Values estimated by a neural network for known or invented materials:

an ML model of the study of adsorption in HSE06+D4 (starting from r²SCAN's structures) run on Ag2Si2O5 (space group Pbcm), (102) surface finished: energy of adsorption of fluorine from D4-corrected HSE06 = 0.85 eV